Estimates, from a fitted model

# ML-estimated E_g [eV]; ML-estimated heat of formation [eV/atom]; ML-estimated polycrystalline Young's modulus [GPa]; ML-estimated characteristic Debye temperature [K]; ML-estimated modulus of rigidity [GPa]
In3NaO5 | 3.3 -1.90 146 410 57
NbNaTe2O7 | 3.5 -1.84 80 320 33.1
Cu3LiTe4Zr | 1.7 -0.60 43.8 190 16.7
orthorhombic CuF4Mg (space group Cmc21) | 4.5 -2.85 106 470 40.6
Mn4As2Br3 | 2.2 -0.74 38.4 190 14.8
KZn4P2.8Sb0.2 | 1.2 -0.41 61 280 24.2
ScTa(CuO3)2 | 2.5 -2.40 172 440 64
Ba0.56Ca0.44MnO3 | 1.9 -2.57 170 460 69
MoO5.1S0.9Sb2 | 2.1 -1.51 62 280 25.7
Mn0.7Zn0.3GeN2 | 2.6 -0.40 194 530 76
Cs2ZrTe0.94Se0.06O6 | 3.7 -2.30 171 420 69
PbPd3MnRb4I14 | 1.3 -0.87 15.4 110 6.0
LuKO2 | 6.0 -3.08 148 390 60
Pb4V2S6O21 | 3.1 -1.60 52 280 21.3
Cd3CaRbI6Cl3 | 3.6 -1.28 19.7 120 7.5
GaAgCd2Se4 | 1.4 -0.60 46.4 190 16.7